Estimated by a model fitted to DFT

When InTe(100) with a Mo5Si3(100) overlayer is calculated with ML-estimated r²SCAN+rVV10, the ideal work of separation (W_sep) is 2.09 J/m2. We ran ML-estimated r²SCAN+rVV10 on the V(110)–valentinite-structured Sb2O3(100) interface (remark: this method failed a lab check: a work of adhesion's change between two substrates) and found that its separation work is 1.06 J/m2. We ran ML-estimated r²SCAN+rVV10 on Nb3Al2C(100) with an YbHg(100) overlayer and found that its ideal work of separation (W_sep) is 2.64 J/m2. When P4/nmm CaHBr(001) on P-3m1 SnS2(0001) is calculated with ML-estimated r²SCAN+rVV10, the ideal work of separation (W_sep) is 0.2 J/m2.